formula	space group	case	theory	remark	result
Ni (111)/InTaO4 (−111) (wolframite type) interface	-	-	ML-r2SCAN+rVV10 with HSE06 band edges	-	electron barrier 2.1 eV
NaCdGa(100) surface	Pnma	-	ML-r2SCAN+rVV10	-	work function 2.9 eV
La2CoO5	P1	(-111) surface, from the bulk band edges	ML-HSE06 hybrid DFT	-	ionization energy 6.1 eV
SrSn2O4	Imma	-	ML-r2SCAN meta-GGA	without LO-TO splitting	highest zone-center phonon frequency 642 cm-1